Estimates only: a machine-learned model predicted what each named method would give, and no value below is a calculation or measurement. Some random noise has been added.

Modelling a vacancy with three N on neighbouring lattice sites in germanium after capturing a single Na interstitial with surrogate HSE06, one finds that the capture energy (drop in energy on adding one neutral interstitial to the neutral cluster) is about 3.50 eV.
According to surrogate HSE06, the binding energy (energy released when two neutral defects form a neutral pair) for Zr at a site normally held by Ge paired with Ni on the Ge sublattice at nearest-neighbour distance in Ge equals about 1.4 eV.
For a substitutional In atom located at the Si(111)/TaN (rock salt) boundary (remark: an idealized interface), the interface segregation energy (lowest-energy interface site minus semiconductor bulk site) expected from surrogate r2SCAN is about -1.3 eV.
In the case of the H_i defect at the buried interface of Hf3Si2-covered Si(111) (remark: an idealized interface), the interfacial dopant segregation energy from surrogate r2SCAN is -1.61 eV.
Property: impurity-modified work of separation; system: CrB-type VB(111) covered first with 4.3 atoms/nm² of H and then with Co(0001) (remark: not checked against measurements); surrogate r2SCAN value: 4.6 J/m².
The value we adopt for the surrogate HSE06 binding energy (drop in energy from two distant neutral defects to one neutral pair) of Sr occupying one Si site next to the Ba-on-Si substitution in Si (Fd-3m) is 2.75 eV.
At the surrogate r2SCAN level, the work of separation for the Cd(0001)/Al-ended aluminium diboride-type AlB2(0001) interface with F at a coverage of 0.86 ML (remark: not checked against measurements) is 0.4 J/m².
The predicted best-site segregation energy for an extra Ni atom between lattice sites at the junction of amorphous La2O3 and Si(001) (remark: an idealized interface; a learned potential made the glass), using surrogate r2SCAN, is about 0.1 eV.
The entry for the 1NN complex of substitutional Ti on the Ge site with the Cr_i defect in Ge records the surrogate HSE06 binding energy (cost of moving the two defects far apart, all species neutral) as 2.17 eV.
Result for a substitutional C atom at the boundary between Si(111) and a film of W5Si3 (remark: an idealized interface), surrogate r2SCAN level, best-site segregation energy (interface minus semiconductor interior): -0.9 eV.
The value we adopt for the surrogate r2SCAN dopant segregation energy (best interface site relative to the semiconductor interior, negative if the interface is preferred) of an interstitial C atom at the interface of Ge(110) with an overlayer of Rh (remark: an idealized interface) is -2.12 eV.
Note on a dopant-vacancy complex of composition CIn3V in Ge (remark: all defects neutral): total vacancy-dopant binding energy with surrogate HSE06 is 2.7 eV.
Within surrogate HSE06, the binding energy (cost of moving the two defects far apart, all species neutral) for SiGe, ordered as zinc blende (the real alloy is random) with the Sc-on-Ge substitution sitting right next to substitutional Se on the Ge site comes to 1.3 eV.
